# Neural-network predictions for materials that may not exist (not simulated directly)

Calculations on amorphous HfO2-Al2O3-ZrO2 (15.6 mol% ZrO2 and 11.1 mol% Al2O3, balance HfO2) with ML-r2SCAN+rVV10 (remark: a learned potential made the glass) yield a mass density of 8.0 g cm⁻³. Calculations on Ag3K2FrAs2 (space group I-4m2) with ML-r2SCAN+rVV10 yield a modulus of elasticity in shear of 12 GPa.